Properties predicted by machine learning for possibly hypothetical materials

ZrN on SiGe(001) was studied in ML-r²SCAN with HSE06 band edges (remark: this method failed a lab check), where its barrier height ΦBn equals 0.77 eV.
Cs3Np(O2)4 (I-42m) was studied in ML-r2SCAN, where its bulk elastic modulus equals 29.0 GPa.
Within ML-r²SCAN+rVV10, amorphous In2O3-doped B2O3 (13 mol% In2O3) (remark: a learned potential made the glass) is found to have a density of 2.67 g/cm³.
Within ML-r2SCAN, a largely disordered LaSr gate on a-HfO2 (remark: a learned potential made the glass) is found to have a rigid work of separation of 3.20 J/m^2.
The (001) surface of Ba2Zr3O8 (P21/c) was studied in ML-r2SCAN, where its VBM depth below vacuum equals 5.05 eV.
Within ML-HSE06 + spin-orbit coupling, In0.5625Al0.4375As0.25P0.75/Mg0.9375Hg0.0625S on Ge(110) (remark: this method failed a lab check) is found to have a valence band discontinuity ΔEv (positive if higher in the first layer) of 1.90 eV.
Al4CON2 (Pmn21, #31) was studied in ML-HSE06, where its high-frequency dielectric constant equals 4.26.
NaB(OH)4 (P21/c) was studied in ML-HSE06, where its high-frequency dielectric constant equals 2.22.
Ti4CrAuO10 (I4/m, #87) was studied in ML-r2SCAN, where its effective mass of holes equals 6.0 m_e.
Within ML-RPBE, the Ho2Mg3Si5(011) surface (Ibam, #72) is found to have an Ead of N using RPBE of -0.66 eV.
Within ML-r²SCAN+rVV10, the CsTa3O8(2-10) surface (P1, #1) is found to have a VBM depth below vacuum of 6.53 eV.
Within an ML model of a dielectric-dependent hybrid + spin-orbit coupling, β-Ga1.25Al0.75O3/β-Ga0.5Al1.5O3 on β-Ga2O3(−201) (remark: this method failed a lab check) is found to have a conduction band discontinuity ΔEc (positive if higher in the second layer) of 0.63 eV.
Within ML-r²SCAN+rVV10, LaPO4(001) covered by CuPd(110) (remark: this method failed a lab check) is found to have a work of separation (WoS) of 0.84 J/m^2.
V4Zn6TcGeO20 (Pm, #6) was studied in ML-r2SCAN, where its shear modulus of elasticity equals 47.0 GPa.
Within ML-r²SCAN+rVV10, trigonal HfS2(0001) on top of hexagonal AgCoO2(0001) (remark: this method failed a lab check) is found to have a work of interfacial separation of 1.15 J/m^2.
hexagonal MoS2(0001) on top of cubic LiGa(110) was studied in ML-r²SCAN+rVV10 (remark: this method failed a lab check), where its work of interfacial separation equals 0.50 J/m^2.
Within ML-r2SCAN, AlRe3O12 (R3m, #160) (remark: without LO-TO splitting) is found to have a top zone-centre optical mode of 1079 cm-1.
LiNb27Al7W3 (P-4b2, #117) was studied in ML-r2SCAN, where its bulk resistivity at room temperature equals 141 μΩ-cm.
Within ML-r2SCAN, Ca4MgS5 (I4/mmm, #139) is found to have a static dielectric constant ε0 of 14.0.
Within ML-r²SCAN+rVV10, amorphous HfO2-Nb2O5-TiO2 (molar ratio 59.9:27.4:12.7) (remark: a learned potential made the glass) is found to have a formation energy E_f of -3.29 eV per atom.
Pr4SbP3S16 (I41/acd, #142) (at 300 K) was studied in ML-r2SCAN, where its lattice contribution to thermal conductivity in the isotopically pure limit equals 0.98 W/(m·K).
Sr2ZnPtO6 (C2/m, #12) was studied in ML-HSE06, where its predicted bandgap equals 0.12 eV.
Within ML-r2SCAN, amorphous SiO2/HfO2 with an oxide layer of 75% La and 25% Zr (remark: a learned potential made the glass; this method failed a lab check; the HfO2 is largely crystalline) is found to have a ΔVth of -0.522 V.
Within an ML model of a dielectric-dependent hybrid + spin-orbit coupling, Y0.5Bi0.5InO3/K0.5Na0.5Ta0.75Nb0.25O3 on BiAl0.75Lu0.25O3(001) (remark: this method failed a lab check) is found to have a conduction band discontinuity ΔEc (positive if higher in the second layer) of -1.55 eV.